These calculated values have been blurred a little, so none is exact

## wurtzite ZnO, Ag atom occupying a Zn site paired with Cl in place of one O atom
approximate HSE06 results
neutral-state association energy: 2.05 eV

## 4H-SiC [P63mc], substitutional Si on the C sublattice paired with substitutional Ti on the Si sublattice
approximate HSE06 results
E_B (neutral): 0.65 eV

## bulk 2H-WS2, C occupying one S site next to the N-on-S substitution
approximate HSE06 results
remark: C_S–N_S(-2) has its parts in two layers
location of ε(-1/-2) above the valence band edge: 1.28 eV

## bulk 2H-MoS2, complex of a nitrogen atom occupying a sulfur site and rhenium substituting for molybdenum
approximate HSE06 results
remark: the donor level of Re_Mo is probably too deep
binding energy (positive if they attract) (N_S(-1) + Re_Mo(+1) → N_S–Re_Mo(0)): 0.56 eV

## monoclinic HfO2 [P21/c], Cu at an interstitial site and the N-on-O substitution side by side
approximate HSE06 results
thermodynamic +2/+1 level above the valence band: 1.33 eV

## α-quartz SiO2 [P3221], Al-on-Si substitution adjacent to an extra F atom between lattice sites
approximate HSE06 results
remark: Al_Si–F_i(0) can rearrange into a lower defect; Al_Si–F_i can rearrange into a lower defect
transition level above valence band (+1/0): -0.6 eV

## bixbyite Y2O3, Ca at an Y site paired with Zr on the Y site
approximate HSE06 results
fixed-charge binding energy (q = 0): 0.14 eV

## β-Si3N4, Au_i [+1]
approximate r2SCAN results
migration barrier (along [0 0 1]): 0.46 eV